ML-r²SCAN+rVV10 predicts that Zr₂Ni (110) (I4/mcm) grown on BaSe₃ (100) (P4̄2₁m) (remark: this method failed a lab check) has an ideal work of separation (W_sep) of 3.8 J/m^2.
ML-r²SCAN+rVV10 gives Ba₆Y₁₇InO₃₂ (space group No. 6) an average electron effective mass of 1.6 m_0.
ML-r2SCAN predicts that La2ScPtRh (space group Fm-3m) has a plasma energy of 3.5 eV.
ML-r²SCAN+rVV10 predicts that PdSe₂ monolayer on an In (001) electrode has an unrelaxed separation energy per unit area of 0.7 J/m^2.
ML-r²SCAN+rVV10 gives Al6Cr2Cd7Se19 (space group R32) a K_0 of 41 GPa.
ML-r²SCAN+rVV10 with HSE06 band edges gives P-3m1 HfSe2(0001) on P21/m V2O5(001) a VBM of HfSe₂ relative to V₂O₅ of 2.6 eV.
ML-DD-RSH-CAM predicts that N at the O position in K₃PO₃Se (space group No. 20) (remark: further charges may be stable) has a transition level ε(0/-) measured from the VBM of 3.3 eV.
ML-r²SCAN+rVV10 predicts that I41/amd YPO4(100) on P63/mmc Mg(0001), fit 4 (remark: this method failed a lab check) has an ideal work of separation (W_sep) of 0.8 J/m^2.
ML-r²SCAN+rVV10 predicts that Ga (111) (Cmce) grown on LaOBr (001) (P4/nmm) (remark: this method failed a lab check) has an ideal work of separation (W_sep) of 0.3 J/m^2.
ML-r²SCAN, without spin-orbit coupling, over all directions predicts that ZnAl₂As₂S (space group No. 36) has an average electron effective mass of 0.3 m_0.
ML-r²SCAN+rVV10 gives CuAl₂ (211) (I4/mcm) grown on WC (101̄0) (P6̄m2), lattice match 4 (remark: this method failed a lab check) an ideal work of separation (W_sep) of 3.5 J/m^2.
ML-r2SCAN gives Mg2MnSc3O8 (space group C2) an average electron effective mass of 4 m_0.
ML-r²SCAN+D3 gives amorphous GaAsSbTeSe (atomic ratio Ga:As:Sb:Te:Se = 7:31:28:25:9) (remark: a learned potential made the glass) a formation energy per atom of 0.0 eV/atom.
ML-r2SCAN gives crystalline VTa/HfO₂ (remark: a learned potential made the glass; this method failed a lab check) an effective work function (EWF) of 3.8 eV.
ML-r²SCAN+rVV10 predicts that LaSc₂₈Si₇Te₂₃ (011̄3) (space group No. 156) has an electron work function of 3.6 eV.
ML-r²SCAN and r²SCAN+rVV10 predicts that GeNb₂Mo₂S₈ (space group No. 14) has a static k value of 18.